Estimated by a model fitted to DFT

Crystal; Symmetry; System; Functional; Remark; Result
wurtzite GaN; No. 186; defect pair of a substitutional S impurity at the N site and the Be interstitial; ML-estimated HSE06; shallow levels aren't counted; charge-state transition level (3+/+) referenced to the VBM 2.82 eV
Si2N2O; Cmc21; Lu on Si's site next to a vacancy of Si; ML-HSE06; shallow levels aren't counted; charge-state transition level (3−/4−) referenced to the VBM 4.57 eV
monoclinic ZrO₂; -; defect pair of a substitutional Ti impurity at the Zr site and the Cr interstitial; estimated HSE06; -; pairing energy ((Ti(Zr)–Crᵢ)⁰ formed from Ti(Zr)⁻ + Crᵢ⁺, isolated defects minus complex) 0.88 eV
C; No. 227; defect pair of a substitutional As atom and a substitutional Cl atom; ML-HSE06; -; pairing energy ((As(C)–Cl(C))²⁺ formed from As(C)⁺ + Cl(C)⁺, isolated defects minus complex) -0.67 eV